Surrogate-model predictions

Compound; Theory; Remark; Interfacial work of separation [J/m²]
rhombohedral Fe2O3(10-11)/rhombohedral Ga2O3(10-11) junction; ML-estimated r2SCAN+rVV10; -; 2.74
Co(0001)/Al2SiO5(001); ML-estimated r2SCAN+rVV10; this method failed a lab check: a work of adhesion's change between two substrates; 1